Machine-learning estimates, not calculations

Task: estimate the surrogate HSE06 result for the Nb–Ni complex (Nb_Si–Ni_i) in 3C-SiC [F-43m, #216].
Answer: binding energy (positive if they attract) (between neutral defects) 0.56 eV

Q: What does ML-predicted HSE06 give for the Br–Ta complex (BrO–TaHf) in monoclinic HfO2 [P21/c, #14]?
A: The binding energy (positive if they attract) (Br_O(0) + Ta_Hf(-1) → Br_O–Ta_Hf(-1)) is 0.83 eV.

Q: What does estimated HSE06 give for the Sb–Cu complex (Sb_Al–Cu_i) in alpha-Al2O3 [R-3c, #167]?
A: The binding energy (positive if they attract) (between neutral defects) is 2.02 eV.

Q: What does ML-HSE06 give for the Ag–O complex (Ag_Si–O_i) in low quartz (SiO2)?
A: The binding energy (positive if they attract) (between neutral defects) is 2.32 eV.